Crystal  Theory  Remark  Formation energy per atom (E_form) [eV per atom]
amorphous H₂₁O₁₁Si₆₈ (ρ = 2.207 g/cm³)  ML-r²SCAN+rVV10  a learned potential made the glass  -0.25
amorphous Ge₁₃P₃₃S₈Te₄₆  ML-r²SCAN+rVV10  a learned potential made the glass  0.10